# A fitted model's guesses for possibly hypothetical materials (not first-principles results)

ML-r²SCAN+rVV10 gives O8 P2 U1 (space group C2/m) a shear modulus of 27.5 GPa. ML-DFT (r2SCAN) gives B2 Ga1 O6 Y1 (space group C2/c) an electronic permittivity by r2SCAN of 3.46. ML-HSE06 + SOC predicts that the AlAs1−xSbx (x = 0.25)/CdS1−xSex (x = 0.4375) interface, strained to GaAs (001) (remark: this method failed a lab check) has an electron barrier from the first layer into the second of -0.83 eV. ML-DFT (r2SCAN) gives the CdS(0001)–TiAl2 interface an interface energy of 0.17 J/m². ML-DFT (r2SCAN) predicts that Ir1 Mn1 O11 Sr4 Ti2 (space group P2_1/c) has a shear modulus of 80 GPa. ML-DFT (LDA) predicts that C4 Mo3 Zn1 (space group Pm-3m) has a bulk modulus of 326 GPa. ML-r²SCAN and r²SCAN+rVV10 gives Al1 Cu1 Se1 Te1 (space group I2_12_12_1) an electronic permittivity of 7.83. ML-r²SCAN+rVV10 gives Br4 Ge1 Mg1 (space group P4/mmm) an electron effective mass of 0.38 electron masses. an ML model of a dielectric-dependent hybrid + SOC gives the β-Al0.25In0.25Ga1.5O3/β-(AlxGa1−x)2O3 (x = 0.625) interface, strained to β-Ga2O3 (001) (remark: this method failed a lab check) a hole barrier from the first layer into the second of 0.20 eV. ML-r²SCAN+rVV10 predicts that a P4/mmm Ba2Nb5O9(001)/Pnnm CaCl2(010) junction (remark: this method failed a lab check) has a work of separation of 0.57 J/m². ML-r²SCAN+rVV10 predicts that an I-42d AgAlS2(103)/R-3 CaPdF6(01-12) junction (remark: this method failed a lab check) has a work of separation of 1.38 J/m². ML-r²SCANh predicts that B3 In3 Mg3 N12 Si1 Sn2 (space group Pmn2_1) has a static dielectric constant of 9.9. an ML model of a dielectric-dependent hybrid + SOC predicts that SrZr0.25Ge0.75O3/LaAl0.5Sc0.5O3 on La0.5Y0.5ScO3(001) (remark: this method failed a lab check) has a hole barrier from the first layer into the second of 0.06 eV. ML-r²SCAN+U predicts that a single Tl ↔ Mn site swap in Ca2 Cr1 Mn1 O7 Tl1 (space group R3m) (charge: 0) has an energy to exchange two nearby atoms of 2.45 eV. ML-r²SCAN+rVV10 gives Ga2 S3 Te1 Tl2(1 0 0) surface (space group Fmm2) an ionization energy of 5.58 eV. ML-DFT (r2SCAN) predicts that Ba1 F7 Ta1 (space group P2_1/m) (remark: without LO-TO splitting) has a highest zone-center phonon of 655 cm⁻¹.